Machine-learning estimates for known or invented materials (not calculations)

ML-r2SCAN predicts that SrAu<sub>3</sub>Ga<sub>2</sub> (space group No. 191) has a bulk modulus of 87 GPa.

ML-r2SCAN+rVV10 gives Fm-3m Au(110) on P4/ncc Sr3SiO5(101) (remark: this method failed a lab check) a work of separation of 1.17 J/m².

ML-r2SCAN+rVV10 with HSE06 band edges gives the Cu(111)/WSe<sub>2</sub> monolayer contact (remark: this method failed a lab check) an electron barrier of 0.65 eV.

ML-r2SCAN predicts that La3TbO6 (space group Cmc21) (at 300 K) has an isotopically pure lattice thermal conductivity of 3.24 W/(m K).

an ML model of a dielectric-dependent hybrid with spin–orbit coupling gives the Sr<sub>x</sub>Pb<sub>1−x</sub>ZrO<sub>3</sub> (x = 0.5)/Ba<sub>0.5</sub>Sr<sub>0.5</sub>Zr<sub>0.25</sub>Sn<sub>0.75</sub>O<sub>3</sub> interface, coherently strained to (001)-oriented NdLuO<sub>3</sub> (remark: this method failed a lab check) a hole barrier from the first layer into the second of 1.36 eV.

ML-r2SCAN gives Ra<sub>5</sub>Sc<sub>12</sub>Te<sub>18</sub> (space group No. 128) a shear modulus of 26.8 GPa.

ML-r2SCAN+U predicts that Sr<sub>4</sub>Ca<sub>4</sub>CoCuO<sub>12</sub> (space group No. 12) has a formation energy of -2.49 eV/atom.

ML-r2SCAN gives a neutral Pd vacancy in RhPt2Pd (space group Fm-3m) (Pd-rich) a formation energy of 0.98 eV.

ML-r2SCAN+rVV10 gives C<sub>18</sub>H<sub>10</sub>Ca<sub>2</sub>PdO<sub>14</sub> (space group No. 2) (remark: without LO-TO splitting) a highest zone-center phonon frequency of 3565 cm-1.

ML-r2SCAN+rVV10 with HSE06 band edges gives the F-43m AlSb(110)/Fd-3m ZnCr<sub>2</sub>O<sub>4</sub>(100) interface a valence offset (film less substrate) of 2.13 eV.

ML-B3LYP gives BaSc<sub>2</sub>Se<sub>4</sub> (space group No. 10) an electronic permittivity of 6.21.

ML-HSE06 gives a N<sub>O</sub> center in ZnPd<sub>2</sub>O<sub>2</sub>(PO<sub>4</sub>)<sub>2</sub> (space group No. 14) (remark: further charges may be stable) a transition level above valence band (+1/0) of 0.18 eV.